Learned estimates of DFT results for possibly hypothetical materials (not calculations).

Task: estimate the ML-DD-RSH-CAM result for vanadium at the terbium position in TbSF (P4/nmm, #129) (remark: further charges may be stable; 4f levels left out).
Answer: E(0/1-) - E_VBM 1.41 eV

Task: estimate the ML-HSE06 result for a magnesium interstitial (Mg_{i}) in Co2MgSe3 (Cmc21, #36) (remark: further charges may be stable).
Answer: E(0/1-) - E_VBM 2.37 eV